Surrogate-model predictions

[estimated r2SCAN+rVV10] P4/mmm NbIr(101) on P-62m Pd2Si(0001): interface separation energy = 3.6 J m-2
[estimated r2SCAN+rVV10] ThNi2(10-11) [P6/mmm] covered by RuO2(100) [P42/mnm]: interface separation energy = 3.7 J m-2
[estimated r2SCAN+rVV10] I4/m Nb4N5(001) on Fm-3m LaSe(100): interface separation energy = 1.6 J m-2
[estimated r2SCAN+rVV10] CaAg(001) [Cmcm] covered by Al(100) [Fm-3m]: interface separation energy = 1.8 J m-2